# Approximate values from a learned model for real and hypothetical materials

| formula | symmetry | case | functional | remark | result |
|---|---|---|---|---|---|
| Mg(10-10)–SnO monolayer interface | - | - | ML-r²SCAN+rVV10 with HSE06 band edges | this method failed a lab check | electron barrier 1.5 eV |
| BiCu3Se4 | #121 | (102) surface | ML-RPBE | - | adsorption energy of H by RPBE -0.2 eV |
| Ti3O3N2 | #2 | (1-10) surface | ML-GGA-PBEsol | - | ionization potential 6.2 eV |
| amorphous zirconium-gallium-nitrogen (19 at.% Zr, 14 at.% Ga and 67 at.% N) | - | - | ML-r²SCAN | a learned potential made the glass | formation energy -1.0 eV/atom |
| BaHg16Be15Te32 | I-4 | - | ML-HSEsol | - | energy of formation -0.4 eV per atom |
| YBO2Se | Cmc21 | Al on O's site, in the growth that favours it most | ML-r²SCAN with HSE06 band edges | further charges may be stable | formation energy with Fermi level in mid gap 4.8 eV |
| amorphous Si-Ta-Al-O (cation ratio Si:Ta:Al = 37:32:31) | - | - | ML-r²SCAN+rVV10 | a learned potential made the glass | Young's modulus 79 GPa |
| Hf2N2S(01-11) (P-3m1)/Cu2O(110) (Pn-3m) stack | - | - | ML-r²SCAN+rVV10 with HSE06 band edges | - | valence offset (film less substrate) -0.1 eV |
| solid solution of boron in nickel at a temperature of 750 K | - | - | ML-r²SCAN | - | free energy of segregation to grain boundaries -1.6 eV |
| Y6CrGa4Cu4Si2 | #123 | - | ML-r²SCAN | - | bulk modulus 84 GPa |
| RbH(100) (Fm-3m) deposited on RbCl(100) (Fm-3m) | - | - | ML-r²SCAN+rVV10 | this method failed a lab check | work of separation 0.2 J/m² |
| Os(0001) on WO3(010) (monoclinic tungsten trioxide structure) | - | - | ML-r²SCAN+rVV10 with HSE06 band edges | - | electron barrier 0.0 eV |
| HfTe2–MoTe2 monolayer interface | - | - | ML-r²SCAN+rVV10 | - | unrelaxed work of separation 0.3 J/m² |
| Mg7Cu8Sn8Rh8Au | F-43m | - | ML-r²SCAN | - | predicted band gap 0.0 eV |
| Nb12RuAl3 | Pmmm | - | ML-r²SCAN | - | plasma frequency 2.9 eV |
| ordered K0.5Na0.5TaO3 | #146 | - | ML-r²SCAN+rVV10 | - | energy of formation -2.9 eV per atom |
| NiCu2Mn6 | #139 | - | ML-r²SCAN | - | plasma energy in r2SCAN 3.8 eV |
| ZrO2(111) (P21/c) deposited on BaB2Se6(001) (Cmce) | - | - | ML-r²SCAN+rVV10 | this method failed a lab check | work of separation 0.4 J/m² |
| ScNb2Pd9 | P4/mmm | - | ML-r²SCAN | - | plasma frequency 2.8 eV |
| amorphous Zr80Sc12Hf8 oxynitride with 40% N | - | - | ML-r²SCAN with HSE06's shift | a learned potential made the glass; this method failed a lab check | predicted Tauc gap 3.2 eV |
| La5Mg4In4 | #87 | - | ML-r²SCAN | - | bulk modulus 43 GPa |
| AgCrAsO6 | #102 | - | ML-r²SCAN+U | - | shear modulus 75 GPa |
| ScAlO3(001) (Pnma)/Sr3GeO(010) (Pnma) stack | - | - | ML-r²SCAN+rVV10 with HSE06 band edges | - | valence offset (film less substrate) -4.8 eV |
| FeInF6 | #148 | - | ML-HSE | - | electronic permittivity 2.3 |
| HfPd2Co3 | P21/m | - | ML-r²SCAN+rVV10 | - | energy of formation -0.3 eV per atom |
| Na(110) bonded to BaO(110) (rock salt type) | - | - | ML-r²SCAN+rVV10 | this method failed a lab check | work of separation 0.7 J/m² |
| AcVO4 | #141 | (110) surface, from the bulk band edges | ML-HSE | - | ionization potential 8.4 eV |
| SrHfO3/BiScO3 heterostructure on a (001) AgTa0.25Nb0.75O3 substrate | - | - | an ML model of a dielectric-dependent hybrid + SOC | this method failed a lab check | electron barrier from the first layer into the second -1.4 eV |
| MgNiGa4O8 | #160 | - | ML-r²SCAN | - | energy of formation -2.1 eV per atom |
| amorphous Y-La-Ti-O (cation ratio Y:La:Ti = 75:13:12) | - | - | ML-r²SCAN with HSE06's shift | a learned potential made the glass; this method failed a lab check | predicted Tauc gap 4.6 eV |
| amorphous germanium-antimony-tellurium-sulfur (24 at.% Ge, 15 at.% Sb, 25 at.% Te and 36 at.% S) | - | - | ML-r²SCAN | a learned potential made the glass | static dielectric constant 18 |
| Y3Al2C2 | #139 | - | ML-r²SCAN | - | energy of formation -0.5 eV per atom |